Machine-learning estimates, not calculations

When a Zr2Si(001)/KAs(001) stack is calculated with ML-predicted r²SCAN+rVV10 (remark: this method failed a lab check: work of separation), the work of separation is 2.2 J/m².
When a ZrSi(001)/NaYS2(0001) stack is calculated with ML-predicted r²SCAN+rVV10 (remark: this method failed a lab check: work of separation), the work of separation is 0.5 J/m².
When a TiRe(111)/Y4C5(010) stack is calculated with ML-predicted r²SCAN+rVV10, the work of separation is 4.7 J/m².
We ran ML-predicted r²SCAN+rVV10 on Pt(111) on LiYF4(101) (scheelite structure) (remark: this method failed a lab check: a work of adhesion's change between two substrates) and found that its work of separation is 0.5 J/m².
We ran ML-predicted r²SCAN+rVV10 on P63/mmc Mg(10-10) on Fm-3m Al(110) and found that its work of separation is 1.4 J/m².
We ran ML-predicted r²SCAN+rVV10 on a LaMg3(110)/Ca2GeO4(010) stack (remark: this method failed a lab check: work of separation) and found that its work of separation is 1 J/m².
We ran ML-predicted r²SCAN+rVV10 on a Ga(111)/Ni3Se2(01-12) stack and found that its work of separation is 1.7 J/m².
When a tetragonal MoO2(100)/Cs2PbCl6(111) stack is calculated with ML-predicted r²SCAN+rVV10 (remark: this method failed a lab check: work of separation), the work of separation is 0.2 J/m².
We ran ML-predicted r²SCAN+rVV10 on a V3Sb(110)/Ag2O(110) stack (remark: this method failed a lab check: work of separation) and found that its work of separation is 5.1 J/m².
When a Fe(110)/Nb2Se(001) stack is calculated with ML-predicted r²SCAN+rVV10, the work of separation is 2.4 J/m².
We ran ML-predicted r²SCAN+rVV10 on a CoPt(101)/Pd3Sn(110) stack and found that its work of separation is 2.9 J/m².
We ran ML-predicted r²SCAN+rVV10 on a Ni3Sn4(20-1)/La2O2Te(101) stack (remark: this method failed a lab check: work of separation) and found that its work of separation is 1 J/m².
When a PbS(110)/ZnIn2Te4(001) stack is calculated with ML-predicted r²SCAN+rVV10, the work of separation is 0.6 J/m².
When a Mo(110)/Co2MnAl(100) stack is calculated with ML-predicted r²SCAN+rVV10, the work of separation is 4.9 J/m².
We ran ML-predicted r²SCAN+rVV10 on Fm-3m Pd(100) on I41/amd ThSiO4(110) (remark: this method failed a lab check: work of separation) and found that its work of separation is 1.2 J/m².
When Cmcm Zr3AlN(021) on P63/mmc NiSb(0001) is calculated with ML-predicted r²SCAN+rVV10, the work of separation is 4 J/m².
We ran ML-predicted r²SCAN+rVV10 on a Fe3Al2Si4(010)/Hf3Si2(110) stack and found that its work of separation is 4.6 J/m².
When a V3Ge(111)/hexagonal BN(0001) stack is calculated with ML-predicted r²SCAN+rVV10 (remark: this method failed a lab check: work of separation), the work of separation is 1 J/m².
We ran ML-predicted r²SCAN+rVV10 on Pnma MoGe2(001) on Fm-3m Xe(100) (remark: this method failed a lab check: work of separation) and found that its work of separation is 0.2 J/m².
We ran ML-predicted r²SCAN+rVV10 on a Cu2GeTe3(101)/cubic ZrO2(111) stack (remark: this method failed a lab check: work of separation) and found that its work of separation is 0.7 J/m².
We ran ML-predicted r²SCAN+rVV10 on P21/m ZrTe3(001) on P4/nmm AgLaOS(102) (remark: this method failed a lab check: work of separation) and found that its work of separation is 0.5 J/m².
We ran ML-predicted r²SCAN+rVV10 on Ca(111) on V-terminated V2AlC(0001) (211 MAX structure) (remark: this method has passed no lab check, and failed one on pairs that react) and found that its work of separation is 2.3 J/m².
We ran ML-predicted r²SCAN+rVV10 on a LaZn5(0001)/monoclinic MoO2(100) stack and found that its work of separation is 1.9 J/m².
We ran ML-predicted r²SCAN+rVV10 on P63/mmc Nb2AlC(0001) on R-3m PdCoO2(01-15) and found that its work of separation is 4.4 J/m².